In place of calculations or measurements, all entries below give a machine-learned model's estimate of what the named method would yield. Some random noise has been added.

The table lists the ML-estimated r2SCAN interface segregation energy (lowest-energy interface site minus semiconductor bulk site) for a single C atom replacing Si located at the Si(001)/amorphous ScTaO4 boundary (remark: an idealized interface; a learned potential made the glass) as about -0.7 eV.
At the ML-estimated r2SCAN level, the solute segregation energy (energy with the dopant at its preferred interface site less that with it in the semiconductor) for interstitial Cl at the interface between Ni3Ge (Cu3Au type) and Ge(110) (remark: an idealized interface) is -2.9 eV.
We consider the first-neighbour pair formed by an extra Pd atom between lattice sites and a single H interstitial in zinc-blende GaSb, for which the ML-estimated HSE06 pair dissociation energy (energy needed to split the neutral pair into isolated neutral defects) is about 1.3 eV.
Our ML-estimated r2SCAN estimate of the interface segregation energy (lowest-energy interface site minus semiconductor bulk site) for N on a host lattice site where LaNi3 (relaxed from COD 1539220) meets Si(111) (remark: an idealized interface) is about -2.59 eV.
The predicted segregation energy for Pd at an interstitial site at the interface of Na on SiGe(110) (remark: an idealized interface), using ML-estimated r2SCAN, is -1.1 eV.
